About these data: all values are estimated by a machine-learned model of the named method and are neither calculated nor measured. Some random noise has been added.

The short answer is that the estimated HSE06 Eb for neutral pair from neutral constituents (positive = bound) for Sn_Si–F_i in zincblende SiGe (F-43m, alloy with ordered site occupancy) is 0.7 eV.
When interstitial Al added to a vacancy decorated with one P on adjacent substitutional sites in α-germanium is treated with estimated HSE06, the trap binding energy (last interstitial only, all species neutral, positive if trapped) is 5.4 eV.
As for a cluster of three Bi and one C substituted next to a vacancy in diamond cubic Si (Fd-3m), the overall cluster binding energy (all species neutral, positive when more stable than the fully separated parts) with estimated HSE06 comes out at 6.0 eV.
If estimated HSE06 is used for the complex formed when the Hf_i defect joins a vacant site bordered by two Bi in substitutional positions in diamond cubic Si (Fd-3m), the resulting capture energy (drop in energy on adding one neutral interstitial to the neutral cluster) is about 2.1 eV.
Our estimated HSE06 estimate of the E_bind (energy cost of separating the pair) for neutral pair from neutral constituents for the Sb_Si-Taᵢ complex in zincblende Si₀.₅Ge₀.₅ (ordered alloy) is about 0.4 eV.
Question: For a pair made of a substitutional As impurity at the Ge site and a substitutional Zr impurity at the Ge site in zinc-blende SiGe (ordered mixed crystal), what is the pair binding energy (neutral defects, energy released on pairing) in estimated HSE06? Answer: 0.7 eV.
The estimated HSE06 number for the pair binding energy (energy cost of separating the pair) for neutral defects of the vacancy–Se complex (V_{Si}–Se_{Ge}) in zinc blende SiGe (F-43m, chemically ordered alloy) is 2.6 eV.
Note that the estimated HSE06 interstitial trapping energy (energy before capture minus energy after, neutral charge states throughout) for a complex of one vacancy and three As on adjoining lattice sites in Si with B at an interstitial site attached is 5.1 eV.
For a vacancy whose nearest neighbours include one B in diamond-cubic Ge after capturing one Na atom in an interstitial position, we find the estimated HSE06 interstitial binding energy (relative to the existing neutral cluster and a distant neutral interstitial, positive if bound) to be 2.4 eV.
Question: For a Sc–Br defect pair (Sc_{Ge}–Br_{Ge}) in zincblende Si0.5Ge0.5 (ordered alloy structure), what is the binding energy (positive if they attract) (between neutral defects) in estimated HSE06? Answer: 1.66 eV.
